BaOsZn (P-6m2) was studied in ML-r²SCAN, where its maximum plasma energy ħω_p equals 3.99 eV.
Within ML-r²SCAN, TaIr3 (Pm-3m) is found to have a vibrational Helmholtz free energy at 100 K of 23.6 meV per atom.